Surrogate-model predictions

Crystal; Space group; System; Functional; Remark; Result
wurtzite AlN; -; complex of substitutional Cl on the N sublattice and a Ga_Al substitution; ML-HSE06; -; binding energy of the neutral pair 0.67 eV
monoclinic HfO2; P21/c; B_Hf-S_O complex; ML-predicted HSE06; shallow levels aren't counted; depth of the -1/-2 level below the CBM 0.19 eV
crystalline InGaZnO4, with Ga and Zn ordered in rows; -; P on O's site next to interstitial F; ML-HSE06; -; stabilization energy of the pair in P_O(+3) + F_i(-1) → P_O–F_i(+2) 2.22 eV
zinc-blende GaAs; -; interstitial C atom with a single Te atom replacing As as its nearest neighbour; estimated HSE06; -; reaction energy gain for Te_As(+1) + C_i(-1) + e⁻ → Te_As–C_i(-1) 0.64 eV
low quartz (SiO2); -; Cu_i defect directly beside a single C interstitial; estimated HSE06; -; binding energy of the -1 complex 4.06 eV
MoS2; -; interstitially diffusing F, q = +1, bulk 2H; surrogate r2SCAN; -; migration barrier 1.25 eV
monoclinic ZrO2; -; Na atom at an interstitial site next to an extra, interstitial Na atom; surrogate HSE06; -; Fermi-level-dependent binding energy at the conduction band's bottom 0.34 eV
cubic diamond (C); -; Ge on C's site next to interstitial Cu; ML-HSE06; -; E_B (neutral) 0.1 eV
zinc-blende ZnTe; -; mobile interstitial Ti, q = +4; surrogate r2SCAN; -; long-range migration barrier 1.53 eV
bixbyite Y2O3; -; Sr substituting for Y beside Si replacing an Y atom; ML-predicted HSE06; -; binding energy of the pair in charge state +1 0.83 eV
α-Al2O3; -; Sn_Al-V_O complex; ML-estimated HSE06; shallow levels aren't counted; location of ε(+1/0) above the valence band edge 5.61 eV
wurtzite ZnO; P63mc; H interstitial next to a single N interstitial; ML-predicted HSE06; shallow levels aren't counted; charge transition level (+2/+1) below the conduction band minimum 2.19 eV
Hf0.5Zr0.5O2 in hafnia's polar orthorhombic form, with Hf and Zr in alternate (001) planes; -; In_Zr-V_Hf pair; estimated HSE06; -; binding energy (positive if they attract) (between neutral defects) 0.82 eV
wurtzite BeO; -; complex of phosphorus in place of one oxygen atom and an Y_Be substitution; ML-HSE06; -; binding energy (positive if they attract) (P_O(+2) + Y_Be(+1) → P_O–Y_Be(+3)) 0.1 eV
zinc-blende InP; -; vacancy of P next to interstitial Cl; estimated HSE06; -; stabilization energy of the pair in v_P(+1) + Cl_i(-1) → v_P–Cl_i(0) 1.64 eV
rutile (TiO2); -; V_O-Cl_i complex; surrogate HSE06; shallow levels aren't counted; ε(+2/+1) referenced to the valence band edge 2.47 eV
Si2N2O; Cmc21; single Ta atom replacing Si and S occupying one O site on neighbouring sites; ML-estimated HSE06; shallow levels aren't counted; transition level below conduction band (+1/0) 2.58 eV
silicon; -; Fe_i defect with a single S atom replacing Si as its nearest neighbour; ML-HSE06; shallow levels aren't counted; location of ε(+2/+1) above the valence band edge 0.32 eV
bixbyite In2O3; Ia-3; substitutional Be on the In sublattice paired with Cl substituting for O; surrogate HSE06; -; binding energy of the +1 complex 0.88 eV
quartz-type GeO2; -; nearest-neighbor pair of Mg substituting for Ge and substitutional Ga on the Ge sublattice; ML-estimated HSE06; -; binding energy (positive if they attract) (Ga_Ge(0) + Mg_Ge(0) → Ga_Ge–Mg_Ge(0)) 1.49 eV
cubic AsB; -; germanium incorporated on the boron sublattice neighboring a vanadium interstitial defect; ML-estimated HSE06; -; binding energy of the complex (positive means attraction) for (Ge_B-vanadium_i)^0 from Ge_B^+1 + vanadium_i^0 + e⁻ 0.34 eV
4H-silicon carbide; P6_3mc, no. 186; complex of Sb substituting for Si and vanadium in an interstitial position; estimated hybrid DFT (HSE06); -; association energy ((Sb_{Si}–vanadium_{i})^{+1} from Sb_{Si}^{+1} + vanadium_{i}^{0}, positive if bound) 0.26 eV
rutile SnO2; -; F on the O sublattice as a nearest neighbour of a single Sr atom replacing Sn; surrogate HSE06; -; association energy for F_O(+1) + Sr_Sn(+1) → F_O–Sr_Sn(+2) 0.62 eV
hexagonal La2O3; -; interstitial Co and As on the La sublattice on neighbouring sites; ML-predicted HSE06; shallow levels aren't counted; +4/+3 thermodynamic level below the CBM 3.29 eV
hexagonal GaN; -; Li on Ga's site next to P on Ga's site; ML-predicted HSE06; -; binding energy (attraction positive) for Li_Ga(-2) + P_Ga(+2) → Li_Ga–P_Ga(0) 2.12 eV
cubic Sc2O3; Ia-3; Ba replacing a Sc atom paired with an extra, interstitial Sc atom; ML-predicted HSE06; shallow levels aren't counted; energy of the +2/+1 transition below the conduction band bottom 1.18 eV
BN; F-43m; nearest-neighbour configuration of Mg substituting for B and the Y-on-B substitution; estimated HSE06; -; energy gain upon Mg_B(+1) + Y_B(+1) → Mg_B–Y_B(+2) 1.37 eV
tetragonal SrTiO3; -; molybdenum replacing a titanium atom beside lanthanum in place of one titanium atom; ML-HSE06; -; neutral binding energy 2.45 eV